Every entry in this file is a machine-learned estimate of what the listed functional would return, not a calculated or measured result. Some random noise has been added.

Turning to the Te vacancy next to Se substituting for Te in ZnTe (F-43m), the ML-predicted HSE06 association energy (energy released on pairing, with all species neutral) amounts to about 0.2 eV.
Our ML-predicted r2SCAN+rVV10 estimate of the relaxed film-substrate work of separation for Au(111) deposited over Si impurities at 1.1e15 cm⁻² on scheelite-type BaWO4(001) (remark: this method failed a lab check: a work of adhesion's change between two substrates) is 0.4 J/m².
According to ML-predicted HSE06, the binding energy (drop in energy from two distant neutral defects to one neutral pair) for a single Al interstitial with Cd occupying one Ge site as its nearest neighbour in germanium equals 1.62 eV.
System: the vacancy-dopant cluster SV in germanium after capturing a single Pd interstitial; functional: ML-predicted HSE06; trap binding energy (last interstitial only, all species neutral, positive if trapped): about 3.09 eV.
For P substituting for Ge at the Ge(001) face beneath a layer of Sb (remark: an idealized interface), we find the ML-predicted r2SCAN segregation energy per dopant atom to be -1.07 eV.
Here the binding energy for the H_i defect with Na at an interstitial site as its nearest neighbour in β-Si3N4 (remark: all defects neutral) is given by ML-predicted HSE06 as 1.29 eV.
When Pd at an interstitial site located at the Ge(001)/amorphous TiO2 boundary (remark: an idealized interface; a learned potential made the glass) is treated with ML-predicted r2SCAN, the interface segregation energy (lowest-energy interface site minus semiconductor bulk site) is -0.45 eV.
The table lists the ML-predicted r2SCAN relaxed work of separation (impurity left on the energetically preferred surface) for the W(110)/Ni2Si(210) (Co2Si structure) interface after the addition of H at a dose of 1.3e15 cm^-2 (remark: not checked against measurements) as 1.7 J/m2.
With ML-predicted r2SCAN+rVV10, the relaxed separation work (lower of the values for leaving the impurity on the film or on the substrate) for Sn(100) on YF3(010) (β-YF3 structure) with Si at 9.0 atoms per nm² trapped beneath the film (remark: this method failed a lab check: a work of adhesion's change between two substrates) is about 0.24 J/m².
Within ML-predicted HSE06, the complex binding energy (sum of the two neutral formation energies minus that of the neutral pair) for the Au adatom trapped at a vacancy on the Mo sublattice in monolayer MoTe2 comes to 2.6 eV.
Property: pair dissociation energy (energy needed to split the neutral pair into isolated neutral defects); system: the Mg-on-Si substitution in the first coordination shell of the Pt_i defect in SiO2; ML-predicted HSE06 value: about 6.80 eV.
Method: ML-predicted HSE06; property: binding energy (energy released when two neutral defects form a neutral pair); structure: the Mg-on-Ge substitution directly beside substitutional La on the Ge site in Ge (Fd-3m); value: 1.81 eV.
For reference, the ML-predicted HSE06 incremental binding energy (separate cluster and interstitial minus the combined complex, all neutral) for interstitial Mn added to a vacancy decorated with three Sn on adjacent substitutional sites in germanium is 2.1 eV.
For the binding energy (drop in energy from two distant neutral defects to one neutral pair) of Hf at an interstitial site with As at a site normally held by Zr as its nearest neighbour in Hf0.5Zr0.5O2 in hafnia's polar orthorhombic form, with Hf and Zr in alternate (001) planes, ML-predicted HSE06 yields 3.80 eV.
What does ML-predicted r2SCAN give for the work of separation of Co(0001) on corundum-type In2O3(01-12) with a sheet density of 6.3e14 Cl atoms per cm² trapped beneath the film (remark: not checked against measurements)? 0.3 J/m2.
For the Sn_Si substitutional defect at the junction of amorphous SiO1.22N0.52 and Si(001) (remark: an idealized interface; a learned potential made the glass), the interfacial segregation energy expected from ML-predicted r2SCAN is -0.5 eV.
In this work, the segregation energy (minimum dopant energy over interface sites minus its energy within the semiconductor) for Y5Sn3 on Si(001) with Ge occupying one Si site at the interface (remark: an idealized interface) at the ML-predicted r2SCAN level is 0.1 eV.
